Task: estimate the ML-hybrid DFT (HSE06) result for Pb3(SO3)2Cl2 [C2/c].
Answer: predicted least direct gap 4.6 eV

Q: What does ML-r²SCAN+U give for CrScF5 [Pnma, No. 62]?
A: The predicted least direct gap is 2.5 eV.

Q: What does ML-hybrid DFT (HSE06) give for CsP3Se5 [Pnma, No. 62]?
A: The predicted least direct gap is 2.2 eV.

Q: What does ML-DFT (r2SCAN) give for Ta2Li5N5 [C2/m, No. 12]?
A: The predicted least direct gap is 2.4 eV.

Q: What does ML-r²SCAN+rVV10 give for O14H19AtN2 [P-1, No. 2]?
A: The predicted least direct gap is 3.2 eV.

Q: What does ML-hybrid DFT (HSE06) give for Ba6GaN5 [P63/mcm]?
A: The predicted least direct gap is 1.0 eV.

Task: estimate the ML-r²SCAN+rVV10 result for Zn3Cu2S4 [Pm, No. 6].
Answer: predicted least direct gap 1.0 eV

Q: What does ML-hybrid DFT (HSE06) give for TeWBr2Cl2F4 [Cmmm, No. 65]?
A: The predicted least direct gap is 2.2 eV.